{"compound": "SrHVO4", "space_group": "P2_1/m", "system": "(010) surface plane, from the bulk band edges", "method": "ML-HSE06", "ionization energy [eV]": 8.34}
{"compound": "potassium tetrafluoroargentate(III) (KAgF4)", "space_group": "P1", "system": "(001) surface plane, from the bulk band edges", "method": "ML-r2SCAN", "ionization energy [eV]": 8.09}
{"compound": "AuFeF6", "space_group": "P-1", "system": "(010) surface plane, from the bulk band edges", "method": "ML-HSE06", "ionization energy [eV]": 10.28}
{"compound": "CdMgSe2", "space_group": "P-4m2", "system": "(001) surface plane, from the bulk band edges", "method": "ML-HSE06", "ionization energy [eV]": 6.36}
{"compound": "Rb2KPaF8", "space_group": "I-4m2", "system": "(110) surface, from the bulk band edges", "method": "ML-HSE06", "ionization energy [eV]": 9.12}
{"compound": "Sm2O2S", "space_group": "P-3m1", "system": "(0001) surface, from the bulk band edges", "method": "ML-r2SCAN", "remark": "4f levels left out", "ionization energy [eV]": 5.50}
{"compound": "Cd7MgSe8", "space_group": "F-43m", "system": "(331) surface plane, from the bulk band edges", "method": "ML-r2SCAN+rVV10", "ionization energy [eV]": 6.15}
{"compound": "Hf2DyLaF14", "space_group": "C2/m", "system": "(010) surface plane, from the bulk band edges", "method": "ML-r2SCAN", "remark": "4f levels left out", "ionization energy [eV]": 10.22}
{"compound": "europium hydride chloride (EuHCl)", "space_group": "P4/nmm", "system": "(110) surface plane, from the bulk band edges", "method": "ML-HSE06", "ionization energy [eV]": 3.68}
{"compound": "SnScO4", "space_group": "P2_1/c", "system": "(001) surface plane, from the bulk band edges", "method": "ML-r2SCAN", "ionization energy [eV]": 6.56}
{"compound": "MnSrB2O5", "space_group": "P2_1/c", "system": "(001) surface plane, from the bulk band edges", "method": "ML-HSE06", "ionization energy [eV]": 5.54}
{"compound": "tungsten dinitride (WN2)", "space_group": "P-6m2", "system": "(0001) surface plane, from the bulk band edges", "method": "ML-r2SCAN", "ionization energy [eV]": 7.19}